Surrogate-model predictions

Ca(111) coating on Ga2O3(0001) (corundum structure) by surrogate r²SCAN+rVV10 (remark: this method failed a lab check: a work of adhesion's change between two substrates) => interface separation energy 2.51 J m⁻²
R-3 MgPdF6(01-12) on top of P21/c Bi2O3(010) by surrogate r²SCAN+rVV10 => work of separation per unit area 0.47 J m⁻²
Pnnm PtGe2(010) on top of Pm-3n Cr3Si(110) by surrogate r²SCAN+rVV10 => work of separation per unit area 4.05 J m⁻²
P-6m2 NbN(10-11) on top of P63/m Si3N4(10-10) by surrogate r²SCAN+rVV10 (remark: this method failed a lab check: work of separation) => work of separation per unit area 4.26 J m⁻²
Pm-3m LaSn3(100) on P-62m Pt2Ge(10-11) by surrogate r²SCAN+rVV10 => work of separation per unit area 2.7 J m⁻²
P4/mmm BaNb4O6(001) on top of C2/m TiO(20-1) by surrogate r²SCAN+rVV10 => work of separation per unit area 2.65 J m⁻²
Pm-3m LaCd(110) on top of P6222 NbSi2(10-10) by surrogate r²SCAN+rVV10 => work of separation per unit area 2.79 J m⁻²
P21/m MoTe2(001) on top of I41/amd GdVO4(100) by surrogate r²SCAN+rVV10 (remark: this method failed a lab check: work of separation) => work of separation per unit area 0.34 J m⁻²
P6422 TaSi2(10-11) on top of P6322 BaAl2O4(0001) by surrogate r²SCAN+rVV10 (remark: this method failed a lab check: work of separation) => work of separation per unit area 1.29 J m⁻²
Fm-3m Li2Te(110) on top of Fm-3m LuN(100) by surrogate r²SCAN+rVV10 => work of separation per unit area 0.58 J m⁻²
Pnma Co2Si(101) on top of Fm-3m Ag(100) by surrogate r²SCAN+rVV10 => work of separation per unit area 2.62 J m⁻²
Ce(001) coating on N-terminated TaN(0001) (tungsten carbide structure) by surrogate r²SCAN+rVV10 (remark: this method has passed no lab check, and failed one on pairs that react) => interface separation energy 5.66 J m⁻²
Fm-3m Pt(111) on top of Pnma CaZrO3(100) by surrogate r²SCAN+rVV10 (remark: this method failed a lab check: work of separation) => work of separation per unit area 1.69 J m⁻²
C2/m TaSb2(20-1) on top of Fm-3m HoAs(100) by surrogate r²SCAN+rVV10 => work of separation per unit area 0.82 J m⁻²
I4/mcm Ta2Si(101) on Pm-3m ScPt(110) by surrogate r²SCAN+rVV10 => work of separation per unit area 3.26 J m⁻²
P63/mcm Hf5Ge3(10-11) on top of Fm-3m Pd(111) by surrogate r²SCAN+rVV10 => work of separation per unit area 4.49 J m⁻²